Estimates, from a fitted model

# ML-estimated energy gap [eV]; ML-estimated average atomic volume [Å³ per atom]
W0.8S0.2O2 = 2.13 14.12
Bi1 La1 O8 V2 = 2.62 13.95
CrTlO2 = 1.50 13.27
Ti0.6Zr0.4O2 = 3.55 11.06
Al1.92Ga0.08NiO4 = 3.61 9.43
H8 I1 K1 N4 S2 Si2 = 4.39 14.79
Cl3 Mo1 O6 Pr3 = 3.05 15.99
Br3 Cs2 Na1 = 6.63 37.4